Machine-learning estimates, not calculations

1. beta-Ga2O3, Si dopant on an O site complexed with a K dopant on a Ga site: surrogate hybrid DFT (HSE06) binding energy (positive if they attract) (K_Ga(-2) + Si_O(+1) → K_Ga–Si_O(-1)) 1.97 eV
2. 3C-SiC (F-43m), interstitial H next to interstitial Na: estimated hybrid DFT (HSE06) binding energy (positive if they attract) (H_i(-1) + Na_i(+1) → H_i–Na_i(0)) 0.89 eV
3. w-AlN, Ta dopant on an Al site complexed with a B dopant on an Al site: estimated hybrid DFT (HSE06) binding energy (positive if they attract) (B_Al(0) + Ta_Al(-2) → B_Al–Ta_Al(-2)) 0.73 eV
4. monoclinic HfO2, Fe interstitial complexed with a Ca dopant on a Hf site: ML-predicted hybrid DFT (HSE06) binding energy (positive if they attract) (Ca_Hf(0) + Fe_i(+3) → Ca_Hf–Fe_i(+3)) 0.9 eV